Surrogate-model predictions

MnIr(112) on Mg3Sb2(0001) / ML-estimated r²SCAN+rVV10 (remark: this method failed a lab check: work of separation) / ideal work of separation: 2.5 J m⁻²
Hf2N2S(0001) on TbVO4(100) / ML-estimated r²SCAN+rVV10 / ideal work of separation: 1.2 J m⁻²
NiSb2(010) on CaNb2O4(010) / ML-estimated r²SCAN+rVV10 (remark: this method failed a lab check: work of separation) / ideal work of separation: 1.3 J m⁻²
Fm-3m YP(100) on Pnnm RuAs2(010) / ML-estimated r²SCAN+rVV10 (remark: this method failed a lab check: work of separation) / ideal work of separation: 1 J m⁻²
Pmc21 InGaN2(010) [wurtzite (10-10)] on I-42m Cu2WS4(001) / ML-estimated r²SCAN+rVV10 / ideal work of separation: 0.5 J m⁻²
WP2(010) on tetragonal YSi2(103) / ML-estimated r²SCAN+rVV10 / ideal work of separation: 1.5 J m⁻²
ZrH2(101) on CuInS2(101) / ML-estimated r²SCAN+rVV10 (remark: this method failed a lab check: work of separation) / ideal work of separation: 1.5 J m⁻²
P-3m1 TiTe2(0001) on P-6m2 WC(11-20) / ML-estimated r²SCAN+rVV10 / ideal work of separation: 1.2 J m⁻²